Surrogate-model predictions

{"compound": "Pm-3m CoGa(110) on Pm-3m SrTiO3(100)", "method": "surrogate r2SCAN+rVV10", "remark": "this method failed a lab check: work of separation", "work of separation (WoS) [J m-2]": 1.2}
{"compound": "CrB(111) on a VH2(111) substrate", "method": "surrogate r2SCAN+rVV10", "work of separation (WoS) [J m-2]": 3.4}
{"compound": "TaC(100) on a ZrAl3(001) substrate", "method": "surrogate r2SCAN+rVV10", "work of separation (WoS) [J m-2]": 2.1}
{"compound": "TiSi2(010) (Cmcm) on a LuPd(110) substrate", "method": "surrogate r2SCAN+rVV10", "work of separation (WoS) [J m-2]": 2.9}
{"compound": "orthorhombic CaSnO3(010) on a La2O2Te(102) substrate", "method": "surrogate r2SCAN+rVV10", "work of separation (WoS) [J m-2]": 1.7}
{"compound": "Pt3Sn(111)/N-terminated Ti3AlN(001)", "method": "surrogate r2SCAN+rVV10", "remark": "this method has passed no lab check, and failed one on pairs that react", "interfacial cleavage energy [J m-2]": 3.4}
{"compound": "ThN(100) on a PdS(110) substrate", "method": "surrogate r2SCAN+rVV10", "remark": "this method failed a lab check: work of separation", "work of separation (WoS) [J m-2]": 2.4}
{"compound": "monoclinic MoO2(100) on a Pm(0001) substrate", "method": "surrogate r2SCAN+rVV10", "work of separation (WoS) [J m-2]": 2.8}
{"compound": "F-43m ZrCoBi(110) on Pnma GeS(100)", "method": "surrogate r2SCAN+rVV10", "work of separation (WoS) [J m-2]": 1.2}
{"compound": "FePt(001) on a Mo2B(211) substrate", "method": "surrogate r2SCAN+rVV10", "work of separation (WoS) [J m-2]": 5.1}
{"compound": "PtGe(001) on a HfH2(101) substrate", "method": "surrogate r2SCAN+rVV10", "work of separation (WoS) [J m-2]": 2.1}
{"compound": "K(110) on a Nb2AlC(0001) substrate", "method": "surrogate r2SCAN+rVV10", "work of separation (WoS) [J m-2]": 1}
{"compound": "MnPt(101) on a NbAu2(10-10) substrate", "method": "surrogate r2SCAN+rVV10", "work of separation (WoS) [J m-2]": 3.9}
{"compound": "Pd(111) on a Zr2Se(100) substrate", "method": "surrogate r2SCAN+rVV10", "work of separation (WoS) [J m-2]": 3.2}
{"compound": "Ti5Si4(100) on a BiPO4(0001) substrate", "method": "surrogate r2SCAN+rVV10", "remark": "this method failed a lab check: work of separation", "work of separation (WoS) [J m-2]": 2.5}
{"compound": "Pnma PrScO3(100) on R-3m KPrTe2(10-14)", "method": "surrogate r2SCAN+rVV10", "work of separation (WoS) [J m-2]": 0.7}
{"compound": "trigonal La2O3(0001) on a SrTe(100) substrate", "method": "surrogate r2SCAN+rVV10", "work of separation (WoS) [J m-2]": 0.8}
{"compound": "Ni(110) on a Ta2Si(101) substrate", "method": "surrogate r2SCAN+rVV10", "work of separation (WoS) [J m-2]": 4.6}
{"compound": "LaCu2(10-11) on a NdRhO3(001) substrate", "method": "surrogate r2SCAN+rVV10", "remark": "this method failed a lab check: work of separation", "work of separation (WoS) [J m-2]": 3.2}
{"compound": "I4/mmm ZrAl3(001) on Fm-3m TiC(100)", "method": "surrogate r2SCAN+rVV10", "work of separation (WoS) [J m-2]": 2.2}
{"compound": "Fd-3m LuRh2(111) on P-4m2 CdZnTe2(001) [zincblende (100)]", "method": "surrogate r2SCAN+rVV10", "remark": "this method failed a lab check: work of separation", "work of separation (WoS) [J m-2]": 1.9}
{"compound": "R-3m PtCoO2(0001) on Fddd Ag2SO4(001)", "method": "surrogate r2SCAN+rVV10", "remark": "this method failed a lab check: work of separation", "work of separation (WoS) [J m-2]": 2.4}
{"compound": "Cu2SnTe3(121) on a FePt(101) substrate", "method": "surrogate r2SCAN+rVV10", "work of separation (WoS) [J m-2]": 1.9}
{"compound": "Cu(110) on a Zr2Se(010) substrate", "method": "surrogate r2SCAN+rVV10", "work of separation (WoS) [J m-2]": 2.8}
{"compound": "Li(100) on a Ta3B2(111) substrate", "method": "surrogate r2SCAN+rVV10", "work of separation (WoS) [J m-2]": 2.4}
{"compound": "tetragonal BaTiO3(110) on a KZnF3(110) substrate", "method": "surrogate r2SCAN+rVV10", "work of separation (WoS) [J m-2]": 2.2}
{"compound": "Fd-3m HfMo2(100) on R-3m CaCN2(01-12)", "method": "surrogate r2SCAN+rVV10", "remark": "this method failed a lab check: work of separation", "work of separation (WoS) [J m-2]": 1.5}
{"compound": "SnNb2O6(100) on a RbO(011) substrate", "method": "surrogate r2SCAN+rVV10", "work of separation (WoS) [J m-2]": 0.5}
{"compound": "Hf(10-11) on a Ta2AlC(0001) substrate", "method": "surrogate r2SCAN+rVV10", "work of separation (WoS) [J m-2]": 4.6}
{"compound": "MgAu(110) on an AgBr(100) substrate", "method": "surrogate r2SCAN+rVV10", "remark": "this method failed a lab check: work of separation", "work of separation (WoS) [J m-2]": 1}
{"compound": "BaAgP(0001) on a La3TaO7(110) substrate", "method": "surrogate r2SCAN+rVV10", "work of separation (WoS) [J m-2]": 1.8}
{"compound": "CoGa3(111) on a Mo(111) substrate", "method": "surrogate r2SCAN+rVV10", "work of separation (WoS) [J m-2]": 3.9}